Machine-learning estimates, not calculations

Calculations on monoclinic Sc$_2$Si$_2$O$_7$(110) with a body-centered cubic V(110) overlayer with ML-r2SCAN+rVV10 (remark: this method failed a lab check: work of separation) yield a work of separation W$_{sep}$ of 1.73 J/m^2.
With ML-r2SCAN+rVV10, we obtain for cubic NdB$_6$(111) with a hexagonal La(0001) overlayer a work of separation W$_{sep}$ of 2.13 J/m^2.
Calculations on cubic antiperovskite Sr$_3$BiN(110) with a rhombohedral GeSb$_2$Te$_4$(0001) overlayer with ML-r2SCAN+rVV10 yield a work of separation W$_{sep}$ of 0.73 J/m^2.
With ML-r2SCAN+rVV10, we obtain for wurtzite-stannite Cu$_2$CdSiSe$_4$(010) with a trigonal Sc$_2$C(01$\bar{1}$1) overlayer (remark: this method failed a lab check: work of separation) a work of separation W$_{sep}$ of 1.67 J/m^2.
With ML-r2SCAN+rVV10, we obtain for cubic TiCoSb(100) with a tetragonal ZrSiS(001) overlayer (remark: this method failed a lab check: work of separation) a work of separation W$_{sep}$ of 1.57 J/m^2.
Calculations on cubic CdF$_2$(111) with a hexagonal Pt$_2$Si$_3$(0001) overlayer with ML-r2SCAN+rVV10 (remark: this method failed a lab check: work of separation) yield a work of separation W$_{sep}$ of 1.12 J/m^2.
Calculations on tetragonal CsAgO(110) with a tetragonal YSi$_2$(101) overlayer with ML-r2SCAN+rVV10 (remark: this method failed a lab check: work of separation) yield a work of separation W$_{sep}$ of 1.06 J/m^2.
With ML-r2SCAN+rVV10, we obtain for SiO$_2$(100) (P4$_1$2$_1$2) with a trigonal BeF$_2$(10$\bar{1}$0) overlayer a work of separation W$_{sep}$ of 2.22 J/m^2.
Calculations on cubic RuAl(100) with a TaN(11$\bar{2}$0) (P$\bar{6}$2m) overlayer with ML-r2SCAN+rVV10 yield a work of separation W$_{sep}$ of 4.77 J/m^2.
Calculations on Im-3m Cr(110) on R-3m RbTbSe2(10-14) with ML-r2SCAN+rVV10 (remark: this method failed a lab check: work of separation) yield a work of separation W$_{sep}$ of 1.37 J/m^2.
Calculations on P-6m2 WC(10-10) on Fm-3m GeTe(110) with ML-r2SCAN+rVV10 (remark: this method failed a lab check: work of separation) yield a work of separation W$_{sep}$ of 1.33 J/m^2.
With ML-r2SCAN+rVV10, we obtain for cubic C(100) with a cubic CaTe(100) overlayer a work of separation W$_{sep}$ of 1.16 J/m^2.